ML-r2SCAN+U predicts that rhombohedral AlCr2O6Y [R3, No. 146] has an electron effective mass of 2.61 electron masses.
ML-r2SCAN+rVV10 gives the MgFe2S4 bilayer (space group No. 186) (remark: this method failed a lab check) a work of separation of 0.336 J/m².
ML-r2SCAN+rVV10 gives monoclinic Cl4CsNaZn [P21/m, No. 11] a hole mass of 1.85 m_e.
ML-r2SCAN+rVV10 with HSE06 band edges gives rhombohedral sodium yttrium sulfide (0001) covered by hexagonal CaTa4O11 (11-20) a valence offset (film less substrate) of -1.91 eV.
ML-r2SCAN predicts that hexagonal LaP4Pd6 [P-6m2, No. 187] has a plasma frequency of 3.34 eV.
ML-r2SCAN gives orthorhombic InNi2 [Pnma, No. 62] a plasma energy in r2SCAN of 3.91 eV.
ML-r2SCAN and r2SCAN+rVV10 gives tetragonal CoMoO6Se [P-421m, No. 113] a static dielectric constant of 14.4.
ML-r2SCAN predicts that cubic Hf6Ni16Si7 [Fm-3m, No. 225] has a plasma frequency of 2.00 eV.
ML-r2SCAN+rVV10 with HSE06 band edges predicts that monolayer GaSe on V(110) (remark: this method failed a lab check) has an electron barrier of 1.46 eV.
ML-r2SCAN+rVV10 gives CrO2Cl2 in bilayer form (remark: this method failed a lab check) a work of separation of 0.186 J/m².
ML-r2SCAN gives hexagonal N3Ni3Ti5 [P-62m, No. 189] a predicted band gap of 0.00 eV.
ML-r2SCAN predicts that hexagonal CuInPPd4 [P6mm, No. 183] has a plasma frequency of 4.58 eV.
ML-r2SCAN gives orthorhombic Dy3Ga4Zn4(011) surface [Immm, No. 71] a surface energy of 1.29 J/m².
ML-r2SCAN predicts that cubic AlCo8Ge8Ta7 [F-43m, No. 216] has a shear modulus of 102 GPa.
ML-PBEsol predicts that Li4BaP2 [R-3m] has a shear modulus of 31.1 GPa.
ML-r2SCAN predicts that tetragonal Ca3Ga5In5La2Mg5 [P4mm, No. 99] has a shear modulus of 31.0 GPa.
ML-r2SCAN+rVV10 gives Im-3m Na(110) on Cmcm YBO3(100) (remark: this method failed a lab check) a work of separation of 0.90 J/m².
ML-r2SCAN+rVV10 with HSE06 band edges predicts that titanium dioxide (100) [P42/mnm] covered by cubic ruthenium diselenide (100) has a valence offset (film less substrate) of 1.86 eV.
ML-HSE06 gives cubic H6KLaRu [F-43m, No. 216] a predicted band gap of 3.60 eV.
ML-r2SCAN predicts that amorphous Al92N8 (density 2.456 g/cm³) (remark: a learned potential made the glass) has a static dielectric constant of 16.5.
ML-r2SCAN+rVV10 gives monoclinic ordered Ca2Sn0.875Ge0.125Te3(20-1) surface [P21, No. 4] an ionization energy of 4.28 eV.
ML-r2SCAN+rVV10 with HSE06 band edges gives monoclinic tantalum oxynitride (100) covered by cubic platinum diphosphide (100) a valence offset (film less substrate) of 1.98 eV.
ML-r2SCAN gives Sr3CaSi2O8 [C2/c] a hole mass of 6.7 m_e.
ML-r2SCAN with HSE06 band edges gives zinc-site aluminum (Al_Zn) in tetragonal P2SiZn [I-42d, No. 122] (remark: further charges may be stable) a transition level above valence band (+1/0) of 1.94 eV.
ML-r2SCAN with HSE06 band edges gives a niobium monoxide contact to InGaAs2 (001) (remark: this method failed a lab check) an electron barrier of -0.05 eV.
ML-r2SCAN predicts that monoclinic BaN2O2Si2 [P21, No. 4] has a bulk modulus of 113 GPa.
ML-r2SCAN with HSE06 band edges gives a Hf2Au contact to 6H-SiC (0001) (remark: this method failed a lab check) an electron barrier of 0.95 eV.
ML-r2SCAN gives the Re3Hf/hafnium oxide interface, with 4.5 interfacial O atoms per nm² (remark: a learned potential made the glass; this method failed a lab check) an effective work function of 4.07 eV.
ML-r2SCAN+rVV10 gives amorphous Al2O3-Sc2O3 (38 mol% Sc2O3, balance Al2O3) (remark: a learned potential made the glass) a density of 3.40 g/cm³.
ML-r2SCAN predicts that a neutral Hf vacancy in HfCrZn11 [C2/m] (Hf-rich) has a formation energy of 2.49 eV.
an ML model of a dielectric-dependent hybrid+SOC gives the β-Al0.5In0.25Ga1.25O3/β-Al0.75Ga1.25O3 heterojunction, coherently strained to (010)-oriented β-Al0.25Ga1.75O3 (remark: this method failed a lab check) an electron barrier from the first layer into the second of 0.58 eV.
ML-r2SCAN gives cubic AlHfMn8Ti6 [Pm-3m, No. 221] a plasma frequency of 4.01 eV.